Estimated by a model fitted to DFT

formula & space group & system & theory & remark & result \\
\hline
monoclinic HfO2 & - & P_Hf substitutional defect directly beside the Ca_Hf substitutional defect & ML-HSE06 & - & binding energy (positive if they attract) (Ca_Hf(-2) + P_Hf(-1) → Ca_Hf–P_Hf(-3)) 0.1 eV \\
β-Ga2O3 & - & Sb on Ga's site next to interstitial Cu & estimated HSE06 & - & binding energy (positive if they attract) (between neutral defects) 0.34 eV \\
orthorhombic Si2N2O & - & +1 state of Ru atom at an interstitial site & surrogate r2SCAN & - & migration barrier 0.59 eV \\
C-type Sc2O3 & - & vacancy of O next to interstitial Be & ML-estimated HSE06 & - & pair binding energy at total charge -2 1.16 eV \\
α-quartz SiO2 & - & C on Si's site next to Na on Si's site & surrogate HSE06 & - & binding energy (positive if they attract) (C_Si(0) + Na_Si(0) → C_Si–Na_Si(0)) 1.89 eV \\
bixbyite In$_{2}$O$_{3}$ & Ia$\bar{3}$ & defect pair of interstitial vanadium and carbon at the indium position & estimated HSE06 & - & binding energy E$_{b}$ (Fermi level at the host's own trapped hole's level, positive if bound) 0.35 eV \\
bulk 2H-MoS2 & - & V_S defect next to Co at an interstitial site & estimated HSE06 & shallow levels aren't counted & transition level above valence band (+1/0) 0.17 eV \\
β-Si3N4 & - & interstitially diffusing Pt [+2] & ML-estimated r2SCAN & - & migration barrier 0.61 eV \\
cuprite Cu2O & - & extra Mn atom between lattice sites and a single Cl atom replacing O on neighbouring sites & estimated HSE06 & shallow levels aren't counted & +2/+1 charge-state transition energy above the VBM 0.08 eV \\
zinc-blende BAs & - & interstitial oxygen beside silicon in place of one boron atom & ML-estimated HSE06 & - & binding energy of the +1 complex 0.09 eV \\
rhombohedral LiTaO3 & - & Na interstitial with charge +1 & estimated HSE06 & - & migration energy 1.63 eV \\
rhombohedral LaAlO3 & - & first-neighbour pair formed by F on the O sublattice and the W-on-La substitution & ML-estimated HSE06 & - & complex binding energy, F_O(+1) + W_La(-1) → F_O–W_La(0) 0.4 eV \\
zinc-blende InP & - & B occupying one In site paired with a vacancy left by a missing P atom at nearest-neighbour distance & ML-estimated HSE06 & - & complex binding energy, B_In(0) + v_P(0) → B_In–v_P(0) 0.25 eV \\
silicon & - & Ag_Si-Si_i complex & estimated HSE06 & - & fixed-charge binding energy (q = -1) 2.84 eV \\
wurtzite AlN & - & 1NN complex of Mg occupying one Al site with Si occupying one N site & ML-estimated HSE06 & - & binding energy of the complex formed via Mg_Al(0) + Si_N(+3) → Mg_Al–Si_N(+3) 2.75 eV \\
ZrSiO4 & I41/amd & complex of Mo on the Si site and a N atom at an interstitial site & ML-estimated HSE06 & - & fixed-charge binding energy (q = -2) 1.06 eV \\